Neural-network predictions for real and hypothetical materials

ML-DFT (r2SCAN) predicts that IrGa₄Na₃Ca₂ (space group P-4m2) has an estimated VBM–CBM gap of 0.00 eV.
ML-r2SCAN with HSE06 band edges gives an Y₃Ge₅/AlGaN₂(000-1) Schottky contact (remark: this method failed a lab check) a Schottky barrier to the conduction band of 1.80 eV.
ML-r2SCAN+rVV10 gives a-In₀.₅Mg₀.₂₅Sn₀.₁₇Si₀.₀₈Ox (remark: a learned potential made the glass) a mass density ρm of 5.78 g/cm^3.
an ML model of the study of a defect (r2SCAN+rVV10, against HSE06's band edges, with one trapped carrier's self-interaction removed) predicts that a Li substitutional on Mg in Mg₃Se₂S (space group Cc) (remark: further charges may be stable) has an E_f(defect) at EF = (EV + EC)/2 for the most favorable chemical potentials of 0.33 eV.
ML-DFT (r2SCAN) predicts that PtTh₂Cs₂C₄N₈Cl₂ (space group P1) has a hole eff. mass of 2.21 m0.
ML-DFT (r2SCAN) gives amorphous silicon aluminum tantalum oxynitride (Si₀.₆₄Al₀.₂₁Ta₀.₁₅O₁.₇₇N₀.₁₃₃) (remark: a learned potential made the glass) a formation energy of -2.78 eV per atom.
ML-r2SCAN+rVV10 gives MnFr₂Se₂ (space group Cmc2₁) an isotopically pure average lattice thermal conductivity at 300 K (r2SCAN, BTE) of 0.70 W/m-K.
ML-r2SCAN+rVV10 gives the (201) face of PaBa₂Na₃Se₆ (space group C2/m) a specific surface energy of 0.49 J/m2.
ML-DFT (r2SCAN) predicts that Fe₀.₇₂Na₀.₁₄Si₀.₁₄ amorphous alloy (remark: a learned potential made the glass) has a formation energy of 0.10 eV per atom.
ML-r2SCAN with HSE06 band edges gives a Zn substitutional on In in In₂S₃ (space group Imm2) (remark: further charges may be stable) a (−1/0) acceptor level above the valence band of 0.57 eV.
ML-DFT (r2SCAN) gives Y2NiSn4 (space group Amm2) a resistivity ρ at 300 K of 34.0 μΩ·cm.
ML-r2SCAN+rVV10 gives the (100) face of Ba₂As₂Te₅ (space group P2₁) a specific surface energy of 0.36 J/m2.
ML-DFT (r2SCAN) predicts that Mg₂Gd₂O₅ (space group Cmcm) (remark: without LO-TO splitting) has a highest optical phonon frequency at Γ of 654 cm^-1.
ML-DFT (r2SCAN) gives La3AuAs3 (space group Imm2) a Drude plasma frequency of 2.23 eV.
ML-DFT (r2SCAN) predicts that the (001) face of TcNb₇B₈O₃₂ (space group I-42m) (from the bulk band edges) has an ionization potential of 6.73 eV.
ML-r2SCAN+rVV10 gives NaTb3Cu2Cd2Bi4 (space group P-42m) a compression modulus of 61 GPa.
ML-r2SCAN+rVV10 gives a cubic V₃Sb(110)/cubic indium arsenide (110) stack, lattice match 3 (remark: this method failed a lab check) an interfacial work of separation of 3.44 J/m2.
ML-DFT (r2SCAN) predicts that Mg5Ca2Al4 (space group C2/m) has a compression modulus of 42.8 GPa.
ML-DFT (r2SCAN) gives In₂RhSc (space group Cmcm) an estimated VBM–CBM gap of 0.00 eV.
ML-DFT (r2SCAN) gives the (310) face of Ta₃TiN₆ (space group Cm) an electron work function of 3.98 eV.
ML-r2SCAN with HSE06's shift gives a-Sc₀.₉₈Ti₀.₀₂Ox (remark: a learned potential made the glass; this method failed a lab check) an estimated Eg (Tauc) of 5.12 eV.
ML-DFT (r2SCAN) gives the (11-20) face of Ga₂Mg₄Li₂B₂S₁₁ (space group R3c) (from the bulk band edges) an ionization potential of 6.39 eV.
ML-r2SCAN+rVV10 gives palladium(111)/TaN-terminated ditantalum nitride (−12−11) (ε-Fe2N type) (remark: this method failed a lab check) an interfacial work of separation of 4.59 J/m2.
ML-DFT (r2SCAN) gives Ho₃S₇As (space group C2/m) (temperature: 300) an isotopically pure average lattice thermal conductivity at 300 K (r2SCAN, BTE) of 1.55 W/m-K.